Rough figures, taken from calculations and perturbed at random

wurtzite beryllia, diffusion of O-site Cl via O vacancies, q = +1
functional: approximate DFT (r2SCAN)
remark: At the highest saddle the closed shell isn't the lowest electronic state
2D migration barrier in the (0 0 1) plane: 5.41 eV

TaC [Fm-3m], Zr migration by the vacancy mechanism, rock-salt, on Ta's site, paired with a vacancy of Ta
functional: approximate DFT (r2SCAN)
migration barrier in all three dimensions: 5.57 eV

Al2O3 [R-3c], N migration by the interstitial mechanism, corundum, charge -3
functional: approximate DFT (r2SCAN)
migration barrier in all three dimensions: 2.48 eV

hexagonal lanthanum(III) oxide, Hf diffusing interstitially, q = +4
functional: approximate hybrid DFT (HSE06)
2D migration barrier in the (0 0 1) plane: 1.64 eV

anatase titania, diffusion of Ti-site Si via Ti vacancies, q = -4
functional: approximate hybrid DFT (HSE06)
Em along [1 0 0]: 1.88 eV

zircon-type ZrSiO4, Br diffusing interstitially, q = -1
functional: approximate DFT (r2SCAN)
remark: In r2SCAN a form with the displaced host atom further from the guest, or the host further rearranged, lies up to 1.1 eV below the lowest compact form
Em along [0 0 1]: 0.09 eV

tetragonal strontium titanium oxide, S diffusing interstitially, q = 0
functional: approximate DFT (r2SCAN)
migration barrier in all three dimensions: 1.32 eV

fluorite-type calcium difluoride, Cr diffusing interstitially, q = +1, unpaired electrons: 5
functional: approximate DFT (r2SCAN)
remark: r2SCAN's barrier changed by -0.31 eV from the smaller supercell to the larger, so it may not be converged in the cell's size
migration barrier in all three dimensions: 1.29 eV

rutile stannic oxide, Ca diffusing interstitially, q = +2
functional: approximate DFT (r2SCAN)
Em along [0 0 1]: 0.09 eV

orthorhombic yttrium trifluoride, Pt diffusing interstitially, q = 0
functional: approximate hybrid DFT (HSE06)
Em along [0 1 0]: 1.43 eV

HfO2 [P21/c], In migration by the interstitial mechanism, monoclinic, charge +1
functional: approximate hybrid DFT (HSE06)
2D migration barrier in the (1 0 0) plane: 1.78 eV

bulk 2H-tungsten disulphide, Br diffusing interstitially, q = +1
functional: approximate DFT (r2SCAN)
2D migration barrier in the (0 0 1) plane: 0.43 eV

ZnSe (zinc(II) selenide), Co diffusing interstitially, q = +1, unpaired electrons: 2
functional: approximate DFT (r2SCAN)
migration barrier in all three dimensions: 0.32 eV

hexagonal boron nitride, Na diffusing interstitially, q = +1
functional: approximate DFT (r2SCAN)
2D migration barrier in the (0 0 1) plane: 0.04 eV

bixbyite yttrium(III) oxide, Mn diffusing interstitially, q = +2, unpaired electrons: 5
functional: approximate DFT (r2SCAN)
migration barrier in all three dimensions: 0.77 eV

monoclinic zirconium oxide, Ag diffusing interstitially, q = +2, unpaired electrons: 1
functional: approximate DFT (r2SCAN)
migration barrier in all three dimensions: 2.91 eV

Si (elemental silicon), Ga diffusing interstitially, q = +1
functional: approximate DFT (r2SCAN)
migration barrier in all three dimensions: 0.92 eV

InP (indium(III) phosphide), diffusion of P-site Se via P vacancies, q = +2
functional: approximate DFT (r2SCAN)
remark: The guest and the vacancy have formal charges of one sign, so they may repel, and be kept together only by the definition
migration barrier in all three dimensions: 2.27 eV

SiO2 [P3221], C migration by the vacancy mechanism, α-quartz, on O's site, paired with a vacancy of O, charge -2
functional: approximate DFT (r2SCAN)
remark: The r2SCAN search in the smaller supercell gave a path whose top lies 0.4 eV above this path's highest saddle in that same cell; In r2SCAN a form with the empty site further from the guest, or the host further rearranged, lies up to 0.8 eV below the lowest compact form; The r2SCAN search in 72 sites also met a path whose top is at only about 4.2 eV; The lowest form's or the saddle's largest moves, in the smaller cell and then in HSE06, add up to over 0.8 Å, so HSE06's value is less sure
Em along [0 0 1]: 4.31 eV

MgO (magnesia), diffusion of O-site N via O vacancies, q = -1
functional: approximate DFT (r2SCAN)
migration barrier in all three dimensions: 5.07 eV

Y3Al5O12 [Ia-3d], Sb migration by the interstitial mechanism, garnet, charge -1
functional: approximate DFT (r2SCAN)
remark: In r2SCAN a form with the displaced host atom further from the guest, or the host further rearranged, lies up to 0.4 eV below the lowest compact form; The lowest form's or the saddle's largest moves, in the smaller cell and then in HSE06, add up to over 0.8 Å, so HSE06's value is less sure
migration barrier in all three dimensions: 0.72 eV

Cu (copper), diffusion of Cu-site Cr via Cu vacancies
functional: approximate DFT (r2SCAN)
migration barrier in all three dimensions: 1.15 eV

3C-carborundum, diffusion of Si-site B via Si vacancies, q = 0, unpaired electrons: 1
functional: approximate DFT (r2SCAN)
migration barrier in all three dimensions: 7 eV